Surrogate-model predictions

ML-estimated r²SCAN+rVV10 run on ZnF2(101) deposited on Nb2O5(100) finished: work of separation = 1.93 J/m²
ML-estimated r²SCAN+rVV10 run on Ni5Ge3(100) deposited on AlInN2(010) [wurtzite (10-10)] (remark: this method failed a lab check: work of separation) finished: work of separation = 2.45 J/m²
ML-estimated r²SCAN+rVV10 run on I4/mmm Ba2ZnN2(101) on R-3m CaGa2As2(11-20) finished: work of separation = 0.94 J/m²
ML-estimated r²SCAN+rVV10 run on Fm-3m NbN(100) on I4/mmm Rb2CaH4(001) (remark: this method failed a lab check: work of separation) finished: work of separation = 0.59 J/m²
ML-estimated r²SCAN+rVV10 run on CuAu(101) on top of Pt-ended PtCoO2(0001) (remark: this method has passed no lab check, and failed one on pairs that react) finished: work of separation = 4.22 J/m²
ML-estimated r²SCAN+rVV10 run on Pm-3m PrCd(111) on I41/amd YSi2(001) finished: work of separation = 2.22 J/m²
ML-estimated r²SCAN+rVV10 run on P4/mmm MnIr(110) on I-42d CdSnP2(110) (remark: this method failed a lab check: work of separation) finished: work of separation = 2.61 J/m²
ML-estimated r²SCAN+rVV10 run on MoP(10-10) deposited on InNbO4(010) (remark: this method failed a lab check: work of separation) finished: work of separation = 1 J/m²
ML-estimated r²SCAN+rVV10 run on Al(001) on top of LaB6(111) (remark: this method has passed no lab check, and failed one on pairs that react) finished: work of separation = 1.43 J/m²
ML-estimated r²SCAN+rVV10 run on Cr(111) deposited on hexagonal Co(0001) finished: work of separation = 4.29 J/m²
ML-estimated r²SCAN+rVV10 run on P6222 NbSi2(10-10) on I41/amd Sn(100) finished: work of separation = 2.06 J/m²
ML-estimated r²SCAN+rVV10 run on AlN(10-10) deposited on La2O2S(01-11) finished: work of separation = 1.23 J/m²